Approximate values from a learned model for real and hypothetical materials (not simulated directly)

Within ML-DFT (r2SCAN), Ag2SnH6 (P321) is found to have a single-crystal elastic constant C33 of 55 GPa.